All results below come from a machine-learned surrogate that estimates what the named method would give; none is a calculation or measurement. Some random noise has been added.

The table lists the ML-estimated r2SCAN interfacial segregation energy (energy at the preferred interface site, taking the semiconductor interior as zero) for the Be_Si substitutional defect placed at the Os-on-Si(111) interface (remark: an idealized interface) as -2.0 eV.
For reference, the ML-estimated r2SCAN segregation energy per dopant atom for a substitutional Be atom at the amorphous ScTaO4/SiGe(001) interface (remark: an idealized interface; a learned potential made the glass) is about -0.90 eV.
For the segregation energy per dopant atom of VPt3 (relaxed from COD 2311011) on SiGe(001) with substitutional S on the Si site at the interface (remark: an idealized interface), ML-estimated r2SCAN yields -2.2 eV.
What does ML-estimated r2SCAN give for the interfacial segregation energy (energy at the preferred interface site, taking the semiconductor interior as zero) of an interstitial Ru atom in the interfacial region of IrGa/Si(111) (remark: an idealized interface)? about -2.0 eV.
Our ML-estimated r2SCAN estimate of the bulk-to-interface transfer energy (dopant energy at the best interface site minus that in the semiconductor) for S occupying one Si site at the interface that Si(110) forms with TiPt3 (remark: an idealized interface) is -2.3 eV.
Within the ML-estimated r2SCAN approximation, the segregation energy for the Au interstitial where Be5Au meets Si(110) (remark: an idealized interface) takes the value -2.14 eV.
Checked the ML-estimated r2SCAN dopant segregation energy (best interface site relative to the semiconductor interior, negative if the interface is preferred) for one Mo atom in an interstitial position at the Si(110) face beneath a layer of Mo3Si (remark: an idealized interface) and got about -2.25 eV.
Going by ML-estimated r2SCAN, the interfacial dopant segregation energy for YSi (CrB type) on SiGe(110) with a single Ag interstitial at the interface (remark: an idealized interface) should be -1.5 eV.
